Approximate values: calculated results with some random noise added.

Q: What is the approximate r²SCAN+rVV10 with HSE06 band edges Schottky barrier height for electrons for monoclinic TaSe3(10-1)/rhombohedral GeTe(11-20) (remark: this method failed a lab check: a barrier's change between two metals on one substrate)? A: about 1.26 eV.
Checked the approximate HSE06 barrier to long-range migration in three dimensions for diffusion of interstitial Hf in zinc blende gallium monophosphide (#216, q=+4) and got 2.45 eV.
Here the binding energy E_b for neutral pair from neutral constituents (energy released on pairing) for an Al-on-Ga substitution adjacent to an Al-on-Ga substitution in monoclinic InGaZnO4 (indium gallium zinc oxide) (#10, long-range-ordered alloy) is given by approximate HSE06 as about -0.23 eV.
Result for a-Ti0.50Si0.50/Si (wide contact sample 6, dopant: B_Si, plane 2, site 5, NN: 4 Si), approximate r²SCAN (VASP, unrelaxed) level, electron injection barrier shift: about 0.20 eV.
Note on a crystalline W gate on HfO2, interfacial oxygen 7 nm⁻² (remark: a learned potential made the glass): work of separation with slabs frozen at the interface geometry with approximate r2SCAN is 2.7 J/m^2.
For a Cl-on-Se substitution adjacent to a vacant Se site in 2H-tungsten(IV) selenide, we find the approximate HSE06 binding energy E_b for (Cl_Se-Va_Se)′ from Cl_Se^× + Va_Se′ (energy released on pairing) to be 1.01 eV.
If you need the metastable charge-state transition level (3+/2+) referenced to the VBM for an oxygen divacancy in zircon (ZrSiO4), approximate r2SCAN gives about 1.6 eV.
Q: What is the approximate HSE06 binding energy E_b for Fermi energy at mid-gap (energy released on pairing) for a Sb-on-Ge substitution adjacent to a H interstitial in argutite (germanium(IV) oxide)? A: -0.51 eV.
In the case of the S-decorated Cu Σ9(114) grain boundary (GB variant 2, interstitial site 2), the segregation energy per defect from approximate r2SCAN is -0.2 eV.
Approximate HSE06 puts the charge-state transition level (+/0) referenced to the VBM for a Zr-on-Al substitution adjacent to a vacant N site in w-aluminium nitride at 3.46 eV.
If you need the binding energy E_b for neutral pair from neutral constituents (energy released on pairing) for Ga on Zn's site next to a vacancy of Zn in InGaZnO4 (P2/m, an ordered alloy) (remark: the host may rearrange around v_Zn(0)), approximate HSE06 gives about 2.31 eV.
